Compound, Space group, Functional, Interband contribution to ε_2 at 3 eV
UGe2 (uranium digermanide), "Pnnm, No. 58", ML-r2SCAN meta-GGA, 16.5
HfIrPdAl, "F-43m, No. 216", ML-r2SCAN meta-GGA, 11.0
In3Ag8Bi8Se, "I4/mmm, No. 139", ML-r²SCAN+rVV10, 12.7
Mg2Sc4Pt2B, "I4/mmm, No. 139", ML-r2SCAN meta-GGA, 8.9
Y8InSn2, "C2/m, No. 12", ML-r2SCAN meta-GGA, 10.8
YCuLuN, "P4/nmm, No. 129", ML-r2SCAN meta-GGA, 6.10
Y6As2CTe3, C2/m, ML-r2SCAN meta-GGA, 7.72
La2Pd3Sn, "R-3m, No. 166", ML-r2SCAN meta-GGA, 11.7
La3Ir4Si4, "Immm, No. 71", ML-r2SCAN meta-GGA, 13.6
Hf3CoGa2AlSn2, "P-6m2, No. 187", ML-r2SCAN meta-GGA, 19.9
Ba2NdTi, "P4mm, No. 99", ML-r2SCAN meta-GGA, 7.09
La2Pd4Zn3, Cmce, ML-r2SCAN meta-GGA, 13.4
Sr2Ti3Zn6, "P-62m, No. 189", ML-r2SCAN meta-GGA, 9.9
HfNiRhAl, "F-43m, No. 216", ML-r2SCAN meta-GGA, 13.5
Cs3Pa2O5F2, "I4/mmm, No. 139", ML-r2SCAN meta-GGA, 0.222
Sc6C4P, "Cmcm, No. 63", ML-r2SCAN meta-GGA, 11.0
IrAlBi, "F-43m, No. 216", ML-r2SCAN meta-GGA, 13.5
Sn4PtPSe2, "P2/m, No. 10", ML-r²SCAN+rVV10, 17.9
SrF4Zn9, "I4/mcm, No. 140", ML-r2SCAN meta-GGA, 10.5
K2PdBr5, "Cmcm, No. 63", ML-r²SCAN+rVV10, 1.23
YbFeRu, P-62m, ML-r2SCAN meta-GGA, 16.2
CaZnSb2, "I4/mmm, No. 139", ML-r²SCAN+rVV10, 19.9
Zn2Ni2Ge, "Immm, No. 71", ML-r2SCAN meta-GGA, 11.1
Gd2InGa5Cu2Ni6, "Pm, No. 6", ML-r2SCAN meta-GGA, 11.3
Sr4OsRuAu2N2, "P4/mmm, No. 123", ML-r2SCAN meta-GGA, 5.50
Pr2Mg3Cu2, C2/m, ML-r2SCAN meta-GGA, 8.5
ThMo2Ge2, Imma, ML-r2SCAN meta-GGA, 19.3
InTi4Te8, "R-3m, No. 166", ML-r²SCAN+rVV10, 9.6
B3Al2C, "P4_132, No. 213", ML-r2SCAN meta-GGA, 8.0
Mg3Al3In6Pd4Pt2, "P222, No. 16", ML-r2SCAN meta-GGA, 11.8
Ac2Pt3GeSi4, "P-4m2, No. 115", ML-r2SCAN meta-GGA, 12.6
ZrSb, "Pm-3m, No. 221", ML-r2SCAN meta-GGA, 16.8